These calculated values have been blurred a little, so none is exact

compound  symmetry  system  functional  remark  result
bixbyite In2O3  Ia-3  O vacancy and the C_O substitutional defect on neighbouring sites  approximate HSE06  -  binding energy associated with C_O(+2) + v_O(+1) + 3 e⁻ → C_O–v_O(0) 1.89 eV
diamond cubic Si  Fd-3m  N_Si-O_i complex  approximate HSE06  -  energy lowering upon pairing, N_Si(+1) + O_i(0) → N_Si–O_i(+1) 0.91 eV
α-quartz SiO2  P3221  carbon atom occupying an oxygen site next to carbon substituting for silicon  approximate HSE06  -  energy gain upon C_O(+1) + C_Si(0) → C_O–C_Si(+1) 4.08 eV
zinc-blende ZnTe  -  interstitial Si atom, q = 0  approximate HSE06  -  hopping barrier for long-range diffusion (in all three dimensions) 1.03 eV
HfZrO4  Pc  Y replacing a Hf atom, an ordered alloy  approximate HSE06  the host may rearrange around Y_Hf(+1)  ε(+1/0) − E_V 0.6 eV
SiGe, ordered as zinc blende (the real alloy is random)  -  nearest-neighbor pair of boron on the silicon site and boron at a silicon site  approximate HSE06  B_Si–B_Si(-2) can rearrange into a lower defect; B_Si(-1) can rearrange into a lower defect  pair binding energy at total charge -2 -0.25 eV
CdTe  F-43m  interstitial carbon diffusion, zinc-blende, charge 0, unpaired electrons: 2  approximate r2SCAN  If the spin changes on the way, to 0 unpaired electrons, the barrier in r2SCAN could be as low as 0.78 eV; If the spin changes on the way, to 0 unpaired electrons, the barrier in HSE06 could be as low as 0.80 eV  migration barrier (in all three dimensions) 0.79 eV
monoclinic HfO2  -  one F atom in place of a host O atom immediately neighbouring C at a site normally held by O  approximate HSE06  -  energy lowering upon pairing, C_O(-2) + F_O(+1) → C_O–F_O(-1) 0.85 eV